Estimated by a model fitted to DFT

| compound | space group | case | theory | result |
|---|---|---|---|---|
| monoclinic HfO2 | - | W on Hf's site next to interstitial Ni | ML-HSE06 | binding energy (positive if they attract) (Fermi level at mid-gap) 0.2 eV |
| zinc-blende GaSb | - | P_Sb-Be_i pair | ML-HSE06 | binding energy of the +2 complex 0.14 eV |
| SiGe, ordered as zinc blende (the real alloy is random) | - | sodium interstitial beside interstitial sodium | ML-HSE06 | defect-pair binding energy for Na_i(+1) + Na_i(+1) + 2 e⁻ → Na_i–Na_i(0) 0.04 eV |
| hexagonal BN | - | 1NN complex of interstitial H with Ca occupying one B site | surrogate HSE06 | pair binding energy (Ca_B(-1) + H_i(-1) → Ca_B–H_i(-2)) -0.3 eV |
| wurtzite AlN | - | In on Al's site next to interstitial Mn | ML-estimated HSE06 | neutral complex dissociation energy 0.15 eV |
| fluorite CaF2 | - | nearest-neighbour pair of the Si_F substitutional defect and an empty Ca lattice site | ML-predicted HSE06 | fixed-charge binding energy for Si_F(+3) + v_Ca(-2) → Si_F–v_Ca(+1) 4.6 eV |
| c-Si | - | interstitial H atom with Co on the Si sublattice as its nearest neighbour | ML-estimated HSE06 | neutral complex dissociation energy 1.6 eV |
| zinc-blende GaAs | - | C on Ga's site next to S on As's site | estimated HSE06 | binding energy of the complex formed via C_Ga(+1) + S_As(+1) → C_Ga–S_As(+2) -0.36 eV |
| beta-Ga2O3 | C2/m | complex of an Y_Ga substitution and an extra, interstitial manganese atom | surrogate HSE06 | complex binding energy for total charge 0 0.12 eV |
| α-quartz SiO2 | P3221 | Y-on-Si substitution directly beside Sb occupying one Si site | ML-predicted HSE06 | charge-conserving binding energy for Sb_Si(+1) + Y_Si(-1) → Sb_Si–Y_Si(0) 1.2 eV |
| α-GaN | - | complex of zinc in place of one gallium atom and a Mn_i interstitial | surrogate HSE06 | binding energy evaluated at the conduction band's bottom 0.37 eV |
| zinc-blende ZnS | - | 1NN complex of the Ni_i defect with an extra Be atom between lattice sites | ML-estimated HSE06 | binding energy, neutral complex from neutral partners 0.44 eV |